Machine-learning estimates, not calculations

{"compound": "theta-Al2O3", "system": "single Se atom replacing O paired with In substituting for Al at nearest-neighbour distance", "method": "ML-HSE06", "remark": "shallow levels aren't counted", "ε(+2/+1) − E_V [eV]": 1.04}
{"compound": "β-Si3N4", "system": "Nb on the Si sublattice in the first coordination shell of the Mn_Si substitutional defect", "method": "surrogate HSE06", "binding energy at E_F = the valence band's top [eV]": -0.34}